Surrogate-model predictions

Crystal; Theory; Remark; W_sep [J/m2]
P63/mcm Zr5Si3(10-10) on Pnnm CrB4(101); ML-predicted r²SCAN+rVV10; -; 3.78
GaAs(100) with a MoP(0001) overlayer; ML-predicted r²SCAN+rVV10; this method failed a lab check: work of separation; 3.42
ZnIn₂Te₄(001) with an YPo(100) overlayer; ML-predicted r²SCAN+rVV10; this method failed a lab check: work of separation; 0.74
NaI(110) with a trigonal Si₃N₄(10-10) overlayer; ML-predicted r²SCAN+rVV10; -; 1.01
Sr(0001) with a NbPd₃(112) overlayer; ML-predicted r²SCAN+rVV10; -; 2.28
Fm-3m Co2MnGa(110) on Pm-3m SrHg(110); ML-predicted r²SCAN+rVV10; -; 2.22
FeAl₆(001) with a CoAl(100) overlayer; ML-predicted r²SCAN+rVV10; -; 5.8
film of Nb(110) on TaSi₂(0001); ML-predicted r²SCAN+rVV10; this method has passed no lab check, and failed one on pairs that react; 4.83
NdB₃O₆(10-1) with a Th(100) overlayer; ML-predicted r²SCAN+rVV10; this method failed a lab check: work of separation; 1.38
P-6m2 MoC(11-20) on Pnma PdGe(011); ML-predicted r²SCAN+rVV10; -; 2.52
P63/mmc Be(10-10) on R3m MoS2(0001); ML-predicted r²SCAN+rVV10; this method failed a lab check: work of separation; 0.45
Fm-3m SrS(100) on R-3 CaSnF6(11-20); ML-predicted r²SCAN+rVV10; -; 0.69
Ga(010) on Na2O(111) (antifluorite structure); ML-predicted r²SCAN+rVV10; this method failed a lab check: a work of adhesion's change between two substrates; 0.75
cubic C(111) with a TiAl(001) overlayer; ML-predicted r²SCAN+rVV10; this method failed a lab check: work of separation; 7.1
P4/mbm V3B2(201) on Fd-3m MgAl2O4(110); ML-predicted r²SCAN+rVV10; this method failed a lab check: work of separation; 2.29
P4/nmm PrOCl(001) on P212121 BaGeO3(001); ML-predicted r²SCAN+rVV10; -; 0.31
Nb(110) with a HfTe₅(010) overlayer; ML-predicted r²SCAN+rVV10; -; 1.78
BaBr₂(100) with a Nb₃S₄(10-10) overlayer; ML-predicted r²SCAN+rVV10; this method failed a lab check: work of separation; 0.8
film of Ta(110) on LiF(001); ML-predicted r²SCAN+rVV10; this method failed a lab check: a work of adhesion's change between two substrates; 0.38
P42/mnm V8N(100) on P-3m1 La2O3(01-11); ML-predicted r²SCAN+rVV10; this method failed a lab check: work of separation; 1.69
I4/mmm BaO2(110) on P63/mmc BN(0001); ML-predicted r²SCAN+rVV10; -; 0.42
film of V(110) on SrO(110); ML-predicted r²SCAN+rVV10; this method failed a lab check: a work of adhesion's change between two substrates; 1.96
Im-3m Ir3Ge7(100) on Im-3m Nb(110); ML-predicted r²SCAN+rVV10; -; 3.55
Ti₃SiC₂(0001) with a Ru(10-10) overlayer; ML-predicted r²SCAN+rVV10; -; 5.88